Calculated results with some random noise added

With approximate HSE06, we obtain for Si on In's site next to interstitial H in CuAu-I ordered InGaAs2 (space group P-4m2) (an ordered alloy) a binding energy of the pair in charge state 0 of 0.78 eV. With approximate HSE06, we obtain for a complex of one In atom in place of a host Zn atom and Sn substituting for Zn at nearest-neighbour separation in wurtzite ZnO a binding energy (positive if they attract) (In_Zn(+1) + Sn_Zn(+1) → In_Zn–Sn_Zn(+2)) of -0.3 eV.